Estimates for ideal, clean interfaces

crystal & theory & remark & result \\
\hline
film of cubic Co$_2$MnSi(111) on hexagonal SrIn$_2$P$_2$(0001) & surrogate r2SCAN+rVV10 & this method failed a lab check: work of separation & separation work 3.3 J/m^2 \\
Sn-terminated CaSnO$_3$(010)/NiAl(110) interface & surrogate r2SCAN+rVV10 & this method failed a lab check: a work of adhesion's change between two substrates & ideal work of separation (W$_{sep}$) 2.2 J/m^2 \\